Compound	Method	Remark	Formation energy [eV atom⁻¹]
a-Fe<sub>78</sub>Ni<sub>22</sub>	ML-r²SCAN	a learned potential made the glass	0.1
non-crystalline Y<sub>2</sub>O<sub>3</sub>-La<sub>2</sub>O<sub>3</sub>-ZrO<sub>2</sub> (molar ratio 41.4:38.7:19.8)	ML-r2SCAN+rVV10	a learned potential made the glass	-3.7
non-crystalline Al<sub>0.54</sub>Zr<sub>0.46</sub>O<sub>1.44</sub>N<sub>0.2</sub>	ML-r2SCAN+rVV10	a learned potential made the glass	-3.2
a-Co<sub>57</sub>Hf<sub>19</sub>Fe<sub>16</sub>Mg<sub>8</sub>	ML-r²SCAN	a learned potential made the glass	0.0
amorphous B60O40 at 2.413 g/cm³	ML-r2SCAN+rVV10	a learned potential made the glass	-1.1
non-crystalline P<sub>2</sub>O<sub>5</sub>-HfO<sub>2</sub>-Sc<sub>2</sub>O<sub>3</sub>-Al<sub>2</sub>O<sub>3</sub> (molar ratio 22.7:43.8:18.8:14.8)	ML-r2SCAN+rVV10	a learned potential made the glass	-3.3
non-crystalline Si<sub>39</sub>B<sub>31</sub>N<sub>24</sub>O<sub>6</sub> (density 2.638 g/cm³)	ML-r2SCAN+rVV10	a learned potential made the glass	-0.5
non-crystalline S<sub>49</sub>Hf<sub>28</sub>Te<sub>23</sub>	ML-r2SCAN+rVV10	a learned potential made the glass	-1.1
non-crystalline B<sub>25</sub>C<sub>75</sub> (density 2.501 g/cm³)	ML-r2SCAN+rVV10	a learned potential made the glass	0.5
non-crystalline HfO<sub>2</sub>-TeO<sub>2</sub>-MgO (molar ratio 83:9:8)	ML-r2SCAN+rVV10	a learned potential made the glass	-3.5
non-crystalline HfO<sub>2</sub>-PbO-GeO<sub>2</sub>-ZrO<sub>2</sub> (molar ratio 50:26:14:10)	ML-r2SCAN+rVV10	a learned potential made the glass	-3.0
non-crystalline Ge<sub>48</sub>Se<sub>38</sub>As<sub>14</sub>	ML-r2SCAN+rVV10	a learned potential made the glass	-0.1
amorphous Si55P23Zr22 oxide	ML-r2SCAN+rVV10	a learned potential made the glass	-3.0
non-crystalline Si<sub>0.18</sub>B<sub>0.28</sub>N<sub>0.31</sub>H<sub>0.23</sub> (density 2.708 g/cm³)	ML-r2SCAN+rVV10	a learned potential made the glass	-0.4
non-crystalline SnO<sub>2</sub>-In<sub>2</sub>O<sub>3</sub>-Al<sub>2</sub>O<sub>3</sub> (molar ratio 61.1:25.7:13.2)	ML-r2SCAN+rVV10	a learned potential made the glass	-2.0
non-crystalline Al<sub>0.84</sub>Pb<sub>0.16</sub>O<sub>0.62</sub>N<sub>0.53</sub>	ML-r2SCAN+rVV10	a learned potential made the glass	-2.1
amorphous Ge28Co18Cr21Nb33	ML-r²SCAN	a learned potential made the glass	0.0
non-crystalline TiO<sub>2</sub>-B<sub>2</sub>O<sub>3</sub>-Al<sub>2</sub>O<sub>3</sub> (molar ratio 89.5:6.6:3.9)	ML-r2SCAN+rVV10	a learned potential made the glass	-3.2
non-crystalline GeO<sub>2</sub>-TiO<sub>2</sub>-HfO<sub>2</sub>-Nb<sub>2</sub>O<sub>5</sub> (molar ratio 35.7:33.5:22.7:8.1)	ML-r2SCAN+rVV10	a learned potential made the glass	-2.8
a-Ga<sub>71</sub>Y<sub>29</sub>	ML-r²SCAN	a learned potential made the glass	-0.4
a-Mo<sub>55</sub>Cu<sub>45</sub>	ML-r²SCAN	a learned potential made the glass	0.3
non-crystalline Nb<sub>0.61</sub>Y<sub>0.39</sub>O<sub>0.43</sub>N<sub>1.12</sub>	ML-r2SCAN+rVV10	a learned potential made the glass	-2.0
non-crystalline TiO<sub>2</sub>-SiO<sub>2</sub>-ZrO<sub>2</sub> (38 mol% SiO<sub>2</sub> and 19 mol% ZrO<sub>2</sub>, balance TiO<sub>2</sub>)	ML-r2SCAN+rVV10	a learned potential made the glass	-3.2
non-crystalline Se<sub>48</sub>Ge<sub>36</sub>S<sub>16</sub>	ML-r2SCAN+rVV10	a learned potential made the glass	-0.2
non-crystalline Se<sub>66</sub>As<sub>29</sub>Sn<sub>5</sub>	ML-r2SCAN+rVV10	a learned potential made the glass	0.0
non-crystalline Si<sub>37</sub>Co<sub>27</sub>N<sub>24</sub>B<sub>12</sub> (density 2.530 g/cm³)	ML-r2SCAN+rVV10	a learned potential made the glass	-0.3
a-Mo<sub>61</sub>Al<sub>23</sub>Cu<sub>16</sub>	ML-r²SCAN	a learned potential made the glass	0.1
a-Fe<sub>72</sub>B<sub>24</sub>Si<sub>4</sub>	ML-r²SCAN	a learned potential made the glass	0.0
amorphous As27Ge27Sb12Te34	ML-r2SCAN+rVV10	a learned potential made the glass	0.1
non-crystalline Al<sub>2</sub>O<sub>3</sub>-TeO<sub>2</sub>-GeO<sub>2</sub> (molar ratio 52.7:42.7:4.6)	ML-r2SCAN+rVV10	a learned potential made the glass	-2.5
non-crystalline Ta<sub>2</sub>O<sub>5</sub>-P<sub>2</sub>O<sub>5</sub>-Bi<sub>2</sub>O<sub>3</sub> (molar ratio 62:30:8)	ML-r2SCAN+rVV10	a learned potential made the glass	-2.7
a-Mo<sub>45</sub>B<sub>23</sub>Co<sub>18</sub>Ta<sub>14</sub>	ML-r²SCAN	a learned potential made the glass	0.0